Estimates for ideal, clean interfaces

P6_3/mmc Ru (0001)/P6_3/mmc Zr (0001) stack by ML-r²SCAN+rVV10 => separation work 5.22 J/m2
Sc (0001) on top of SiO2 (110) (rutile type) by ML-r²SCAN+rVV10 (remark: this method failed a lab check: a work of adhesion's change between two substrates) => ideal work of separation (W_sep) 2.63 J/m2
Fm-3m Ag (110)/Pm-3m TaIr3 (100) stack by ML-r²SCAN+rVV10 => separation work 3.58 J/m2
P63/m Nb3S4(10-10) on P42/mnm ZnF2(110) by ML-r²SCAN+rVV10 (remark: this method failed a lab check: work of separation) => separation work 1.18 J/m2
C2/c BiVO4 (11-1)/P4bm Ba2TiSi2O8 (110) stack by ML-r²SCAN+rVV10 => separation work 1.45 J/m2
Im-3m Nb (110)/Pnma Ca2Ge (001) stack by ML-r²SCAN+rVV10 (remark: this method failed a lab check: work of separation) => separation work 1.84 J/m2
P-6m2 GaSe (0001)/P-6c2 BaTiSi3O9 (0001) stack by ML-r²SCAN+rVV10 => separation work 0.3 J/m2
I-42m V3S (100)/Imma Zn2SnO4 (100) [spinel (110)] stack by ML-r²SCAN+rVV10 (remark: this method failed a lab check: work of separation) => separation work 2.84 J/m2